Within ML-r2SCAN+rVV10, face-centered cubic Rh(111) grown on tetragonal Hf3Ge2(110) (remark: this method failed a lab check) is found to have an ideal work of separation (W_sep) of 5.41 J/m^2.
SnSe(010) (Cmcm) grown on cubic SnF3(100) was studied in ML-r2SCAN+rVV10 (remark: this method failed a lab check), where its ideal work of separation (W_sep) equals 0.27 J/m^2.
ε-Ni3N(11-21) grown on cubic GaAs(110), fit 2 was studied in ML-r2SCAN+rVV10 (remark: this method failed a lab check), where its ideal work of separation (W_sep) equals 2.15 J/m^2.
Within ML-r2SCAN+rVV10, cubic BaF2(110) grown on monoclinic As2Te3(001) (remark: this method failed a lab check) is found to have an ideal work of separation (W_sep) of 0.24 J/m^2.
pyrite-type PdAs2(100) grown on tetragonal Zr3Si(100) was studied in ML-r2SCAN+rVV10 (remark: this method failed a lab check), where its ideal work of separation (W_sep) equals 3.29 J/m^2.
Within ML-r2SCAN+rVV10, Cmcm CrB(010) on P42/mnm IrO2(110) (remark: this method failed a lab check) is found to have an ideal work of separation (W_sep) of 3.86 J/m^2.
Within ML-r2SCAN+rVV10, I4/mcm BaTe2(100) on Fm-3m MgF2(110) (remark: this method failed a lab check) is found to have an ideal work of separation (W_sep) of 0.56 J/m^2.
P63mc AlN(11-20) on Cmcm SnSe(010) was studied in ML-r2SCAN+rVV10 (remark: this method failed a lab check), where its ideal work of separation (W_sep) equals 0.72 J/m^2.
Within ML-r2SCAN+rVV10, CuAu-I-type MnPt(001) grown on β-SiB3(110) (remark: this method failed a lab check) is found to have an ideal work of separation (W_sep) of 3.32 J/m^2.
chalcopyrite MgGeAs2(001) grown on monoclinic Ag2ZnSiO4(010) was studied in ML-r2SCAN+rVV10 (remark: this method failed a lab check), where its ideal work of separation (W_sep) equals 1.62 J/m^2.
tetragonal MnPd(001) grown on orthorhombic ScAlN2(010) [wurtzite (10-10)] was studied in ML-r2SCAN+rVV10 (remark: this method failed a lab check), where its ideal work of separation (W_sep) equals 2.28 J/m^2.
Within ML-r2SCAN+rVV10, 4H-CdBr2(0001) [4H polytype] grown on wurtzite-kesterite Ag2ZnSiS4(010) (remark: this method failed a lab check) is found to have an ideal work of separation (W_sep) of 0.19 J/m^2.
Within ML-r2SCAN+rVV10, orthorhombic Ba2PdF6(100) grown on tetragonal AlInAs2(100) [zincblende (110)] (remark: this method failed a lab check) is found to have an ideal work of separation (W_sep) of 1.42 J/m^2.
hexagonal Nb5N6(0001) grown on rhombohedral Bi2Te2S(0001), fit 2 was studied in ML-r2SCAN+rVV10 (remark: this method failed a lab check), where its ideal work of separation (W_sep) equals 1.26 J/m^2.
Within ML-r2SCAN+rVV10, cubic SrN2O6(110) grown on tetragonal CdAs2(100) (remark: this method failed a lab check) is found to have an ideal work of separation (W_sep) of 0.33 J/m^2.
Within ML-r2SCAN+rVV10, I41md NbP(101) on P3121 BaZnO2(10-10) (remark: this method failed a lab check) is found to have an ideal work of separation (W_sep) of 2.19 J/m^2.
CrB-type NiB(010) grown on cubic SrTiO3(110) was studied in ML-r2SCAN+rVV10 (remark: this method failed a lab check), where its ideal work of separation (W_sep) equals 0.93 J/m^2.
Within ML-r2SCAN+rVV10, cubic TaIr3(100) grown on cubic PbSe(111) (remark: this method failed a lab check) is found to have an ideal work of separation (W_sep) of 1.98 J/m^2.
Within ML-r2SCAN+rVV10, rhombohedral BaSnF6(11-20) grown on tetragonal AlInAs2(100) [zincblende (110)] (remark: this method failed a lab check) is found to have an ideal work of separation (W_sep) of 0.71 J/m^2.
cubic Li2Te(111) grown on cubic BaF2(110) was studied in ML-r2SCAN+rVV10 (remark: this method failed a lab check), where its ideal work of separation (W_sep) equals 0.69 J/m^2.
B3 AlSb(111)B grown on triclinic HfZrO4(001) [baddeleyite (001)] was studied in ML-r2SCAN+rVV10 (remark: this method failed a lab check), where its ideal work of separation (W_sep) equals 1.21 J/m^2.
hexagonal VP(10-10) grown on tetragonal InGaP2(100) [zincblende (110)] was studied in ML-r2SCAN+rVV10 (remark: this method failed a lab check), where its ideal work of separation (W_sep) equals 1.26 J/m^2.
monoclinic Te2O5(001) grown on monoclinic Ga2O3(100) was studied in ML-r2SCAN+rVV10 (remark: this method failed a lab check), where its ideal work of separation (W_sep) equals 0.65 J/m^2.
Within ML-r2SCAN+rVV10, P42/mnm IrO2(100) on Pa-3 SrN2O6(110) (remark: this method failed a lab check) is found to have an ideal work of separation (W_sep) of 0.90 J/m^2.
Within ML-r2SCAN+rVV10, tetragonal W2B(001) grown on cubic Si(100) (remark: this method failed a lab check) is found to have an ideal work of separation (W_sep) of 4.22 J/m^2.
cubic Li2S(110) grown on tetragonal ZnGa2Se4(100) was studied in ML-r2SCAN+rVV10 (remark: this method failed a lab check), where its ideal work of separation (W_sep) equals 0.27 J/m^2.
Within ML-r2SCAN+rVV10, cubic LaMg(100) grown on B1 LiF(100) (remark: this method failed a lab check) is found to have an ideal work of separation (W_sep) of 0.28 J/m^2.
Within ML-r2SCAN+rVV10, cubic ZnSe(100) grown on cubic V3Sn(100) (remark: this method failed a lab check) is found to have an ideal work of separation (W_sep) of 2.37 J/m^2.
tetragonal TiAl(101) grown on trigonal Ni2In3(01-11) was studied in ML-r2SCAN+rVV10 (remark: this method failed a lab check), where its ideal work of separation (W_sep) equals 2.55 J/m^2.
cubic CuI(110) grown on TiO2(112) (I41/amd) was studied in ML-r2SCAN+rVV10 (remark: this method failed a lab check), where its ideal work of separation (W_sep) equals 0.21 J/m^2.
trigonal PtS2(0001) grown on tetragonal SrAu2O4(100) was studied in ML-r2SCAN+rVV10 (remark: this method failed a lab check), where its ideal work of separation (W_sep) equals 0.95 J/m^2.
Within ML-r2SCAN+rVV10, tetragonal SmSF(001) grown on body-centered cubic K(100) (remark: this method failed a lab check) is found to have an ideal work of separation (W_sep) of 0.65 J/m^2.